Estimated by a model fitted to DFT

P21/m HfTe3(001) on P-42m AgIn5Se8(001) / ML-estimated r²SCAN+rVV10 (remark: this method failed a lab check: work of separation) / ideal work of separation (W_sep) 0.3 J/m^2
TiAl(101) on LaPO4(001) (monazite structure) / ML-estimated r²SCAN+rVV10 (remark: this method failed a lab check: a work of adhesion's change between two substrates) / separation work 1.1 J/m^2
hexagonal La(0001) covered by tetragonal Mo₂B(101) / ML-estimated r²SCAN+rVV10 / ideal work of separation (W_sep) 3.3 J/m^2
Ca(001)/Si-terminated CoSi(111) (FeSi structure) stack / ML-estimated r²SCAN+rVV10 (remark: this method has passed no lab check, and failed one on pairs that react) / separation work 2.7 J/m^2
bcc K(110) covered by hexagonal WC(101̄1) / ML-estimated r²SCAN+rVV10 / ideal work of separation (W_sep) 1 J/m^2
oP₁₀-CrB₄(100) covered by cubic ScAl₃(110) / ML-estimated r²SCAN+rVV10 / ideal work of separation (W_sep) 4.3 J/m^2
tetragonal BiOF(001) covered by monoclinic LaTaO₄(001) / ML-estimated r²SCAN+rVV10 / ideal work of separation (W_sep) 0.8 J/m^2
foordite SnNb₂O₆(100) covered by orthorhombic Co₂Si(001) / ML-estimated r²SCAN+rVV10 (remark: this method failed a lab check: work of separation) / ideal work of separation (W_sep) 1 J/m^2
cubic LaSb(100) covered by tetragonal Sr₂Nb₅O₉(001) / ML-estimated r²SCAN+rVV10 / ideal work of separation (W_sep) 0.9 J/m^2
cubic KBr(100) covered by tetragonal Nb₅Si₃(100) / ML-estimated r²SCAN+rVV10 (remark: this method failed a lab check: work of separation) / ideal work of separation (W_sep) 0.7 J/m^2
hexagonal Hf(101̄0) covered by tetragonal V₅Si₃(101) / ML-estimated r²SCAN+rVV10 / ideal work of separation (W_sep) 4.5 J/m^2
P63/mmc Cr2AlC(0001) on I-42d AgAlTe2(101) / ML-estimated r²SCAN+rVV10 (remark: this method failed a lab check: work of separation) / ideal work of separation (W_sep) 2.3 J/m^2